| formula | functional | remark | work of separation [J/m²] |
|---|---|---|---|
| cubic CoSi (100)/orthorhombic AgCuS (010) interface | ML-r2SCAN+rVV10 | this method failed a lab check | 1.57 |
| trigonal Te (10$\bar{1}$0)/hexagonal WB$_2$ (10$\bar{1}$2) interface | ML-r2SCAN+rVV10 | this method failed a lab check | 1.71 |